Source of all values: a machine-learned model estimating the named method's output, not calculations or measurements. Some random noise has been added.

Estimated relaxed adhesion energy (work per area to split the interface, minimized over which surface keeps the impurity) for the Co(0001)/Ta-terminated tungsten carbide-structured TaN(10-11) stack with F at a dose of 3.8e14 cm^-2 between the layers (remark: not checked against measurements) (estimated r2SCAN): 1.8 J/m2.
For the Cd(0001)/HfC(001) interface with C at an areal density of 13.1 nm^-2 (remark: this method has passed no lab check, and failed one on pairs that react), the estimated r2SCAN+rVV10 relaxed work of separation is about 1.1 J/m2.
Entry for Ge on the Si sublattice located at the Si(110)/Mo3Si boundary (remark: an idealized interface): estimated r2SCAN best-site segregation energy = 0.00 eV.
The estimated r2SCAN number for the relaxed adhesion energy (work per area to split the interface, minimized over which surface keeps the impurity) of the Ir(111)/BaO-terminated BaSnO3(001) stack with 2.9e14 B atoms per square centimetre between the layers (remark: not checked against measurements) is 1.7 J/m2.
The estimated r2SCAN prediction for the interface segregation energy (referenced to the dopant inside the semiconductor, negative if the best interface site attracts it) of a single N interstitial at the interface that Si(111) forms with ErAu (relaxed from COD 1510124) (remark: an idealized interface) is -2.2 eV.
We consider the Zr(i)-Al(i) complex in AsGa, for which the estimated HSE06 association energy (energy cost of separating the pair) for neutral pair from neutral constituents is about 0.2 eV.
As for a complex of gold at an interstitial site and a zirconium-for-germanium substitution in zinc-blende Si$_{0.5}$Ge$_{0.5}$ (an ordered alloy), the E$_{bind}$ (energy released on pairing) for neutral defects with estimated HSE06 comes out at 2.81 eV.
Estimated complex binding energy (positive if bound) for neutral pair from neutral constituents for Cd on Si's site next to Ru on Si's site in diamond cubic Si (Fd-3m) (estimated HSE06): about 0.6 eV.
Evaluating the binding energy (positive if they attract) (between neutral defects) for Bi on Ge's site next to interstitial Pd in alpha-quartz GeO2 (P3121) with estimated HSE06 gives about 2.3 eV.
Based on estimated HSE06, the binding energy E$_b$ (neutral defects, > 0 is attractive) for a complex of a substitutional Fe impurity and a substitutional Be impurity (FeSi–BeSi) in elemental silicon (Si) is estimated at 0.5 eV.
When a layer of Sn(100) on a substrate of HfSi(210) with 1.2e15 atoms/cm² of C sandwiched between them (remark: this method has passed no lab check, and failed one on pairs that react) is treated with estimated r2SCAN+rVV10, the impurity-modified work of separation is about 0.91 J/m2.
Within estimated HSE06, the binding energy (positive if they attract) (between neutral defects) for the complex formed by beryllium incorporated on the gallium sublattice and vanadium at an interstitial site in zincblende GaP comes to about 2.5 eV.
Evaluating the work of adhesion (energy per area to part the interface into relaxed surfaces, leaving the impurity where the energy is lower) for an overlayer of In(101) on NiSi(011) with C at an areal density of 5.0 nm^-2 at the buried interface (remark: not checked against measurements) with estimated r2SCAN gives about 1.31 J/m2.
